compound, symmetry, method, shear modulus [GPa]
PtY8Se4S3, "R-3m, #166", ML-r²SCAN, 45.5